A fitted model's guesses.

According to ML-DFT-r2SCAN, Hf2Ni2Ag2InAl [P-4m2, No. 115] has an average sound velocity of 2.33 km/s.

At the ML-B3LYP level, PbCr2O4 [Pnma, No. 62] shows a volume per atom of 11.5 Å3/atom.

At the ML-DFT-r2SCAN level, LaNi4Al8 [I4/mmm, No. 139] shows a speed of longitudinal sound waves of 6.89 km/s.

According to ML-r²SCAN+rVV10, the PtGeSe (100) (Pca2_1)/CaF2 (110) (Fm-3m) interface has a potential step due to the interface dipole of 0.55 eV.

According to ML-DFT-r2SCAN, TlFe2Al3 [P4/mmm, No. 123] has an ω_p,max of 4.68 eV.

At the ML-DFT-r2SCAN level, Ru3Pd3Pt2 [Pmmm, No. 47] shows a DOS at E_F with SOC of 1.16 per eV per atom.

According to ML-r²SCAN shifted to the HSE06 gap, SrV2O6 [P-31m] has a long-wavelength limit of the optical refractive index n_∞ of 2.38.

According to ML-r²SCAN+rVV10, Ca2AlBi5 [I4/mmm] has an average sound velocity of 1.28 km/s.

At the ML-r²SCAN+rVV10 level, Pm-3m SmRh(111) on I-42d CuGaSe2(110) shows a potential step due to the interface dipole of -0.97 eV.

According to ML-DFT-HSE06, Co(OH)F2 [I4_1/amd, No. 141] has a volume per atom of 10.5 Å3/atom.

According to ML-r²SCAN+U shifted to the HSE06 gap, Sr5PtO6 [P-1, No. 2] has a refractive index at 589 nm of 2.04.

According to ML-DFT-r2SCAN, Zn18Ru3Rh2Au [Cccm, No. 66] has a largest local spin moment inside an integration sphere of 0.56 μB.

According to ML-r²SCAN+rVV10, ordered Sb2Se1.5S1.5 [P2_1/m, No. 11] has a stiffness matrix element C66 of 21.5 GPa.

At the ML-DFT-r2SCAN level, ThFe5Si6Pd3Au6 [P-1, No. 2] shows an elastic modulus (E) of 129 GPa.

At the ML-r²SCAN shifted to the HSE06 gap level, CuZn2O3 [C2/m, No. 12] shows a long-wavelength limit of the optical refractive index n_∞ of 2.20.

According to ML-r²SCAN+rVV10, AlTi2Se4 [Fd-3m, No. 227] has a reflectivity at 550 nm of 23.5 %.